{"formula": "(110) K₂TcBrCl₅ surface", "sg": "I4mm", "xc": "an ML model of the study of adsorption in HSE06 (starting from r2SCAN's structures)", "adsorption energy of CO by HSE06 [eV]": -0.21}
{"formula": "(211) Mo₂MnSi surface", "sg": "Fm3̄m", "xc": "ML-r2SCAN", "adsorption energy of S by r2SCAN [eV]": -2.91}
{"formula": "(113) LaMgO₂ surface", "sg": "P4/mmm", "xc": "an ML model of the study of adsorption in HSE06 (starting from r2SCAN+rVV10's structures)", "adsorption energy of H by HSE06 [eV]": -0.80}
{"formula": "(001) Ba₂ZnAl₄Si₃ surface", "sg": "P4̄m2", "xc": "an ML model of the study of adsorption in HSE06+D4 (starting from r2SCAN+rVV10's structures)", "adsorption energy of H by HSE06+D4 [eV]": -0.29}
{"formula": "(101̄1) SbSe surface", "sg": "P3̄m1", "xc": "ML-RPBE", "adsorption energy of N by RPBE [eV]": 1.93}
{"formula": "(110) CoRhZnPt₂ surface", "sg": "I4mm", "xc": "ML-RPBE", "adsorption energy of O by RPBE [eV]": 0.69}
{"formula": "(111) Cs₁₄Hf₇C₅Cl₁₁ surface", "sg": "C2/c", "xc": "an ML model of the study of adsorption in HSE06 (starting from r2SCAN's structures)", "adsorption energy of F by HSE06 [eV]": -2.28}
{"formula": "(101̄1) Ag₃S₂ surface", "sg": "R32", "xc": "an ML model of the study of adsorption in HSE06+D4 (starting from r2SCAN's structures)", "adsorption energy of NH3 by HSE06+D4 [eV]": -0.79}
{"formula": "(101̄1) Rh₃Si₈ surface", "sg": "R3̄", "xc": "ML-RPBE", "adsorption energy of H by RPBE [eV]": -0.28}
{"formula": "(100) Sc₃Ni₇B₂ surface", "sg": "Cmmm", "xc": "an ML model of the study of adsorption in HSE06 (starting from r2SCAN's structures)", "adsorption energy of H by HSE06 [eV]": -1.06}
{"formula": "(100) chalcopyrite cadmium silicon diphosphide surface", "xc": "ML-RPBE", "adsorption energy of H by RPBE [eV]": -0.10}
{"formula": "ScRh3", "sg": "I4/mmm", "case": "(211) surface", "xc": "ML-r2SCAN", "adsorption energy of O by r2SCAN [eV]": -1.23}
{"formula": "Zr3Nb2V12In10Rh4", "sg": "Cmmm", "case": "(010) surface", "xc": "ML-RPBE", "adsorption energy of S by RPBE [eV]": -1.65}
{"formula": "(101) Ti₂VBi surface", "sg": "P4₂/mmc", "xc": "ML-RPBE", "adsorption energy of CO by RPBE [eV]": -2.72}
{"formula": "(001) TaRu₆Al₅ surface", "sg": "Immm", "xc": "an ML model of the study of adsorption in HSE06+D4 (starting from r2SCAN's structures)", "adsorption energy of CO by HSE06+D4 [eV]": -2.58}
{"formula": "(301) VZnPN surface", "sg": "Fmm2", "xc": "ML-RPBE", "adsorption energy of CO by RPBE [eV]": -0.66}